| Formula | Theory | Remark | Effective work function [eV] |
|---|---|---|---|
| crystalline W₃Zn–amorphous ZrO₂ interface, with 7 interfacial O atoms per nm² | ML-r²SCAN | a learned potential made the glass; this method failed a lab check | 4.37 |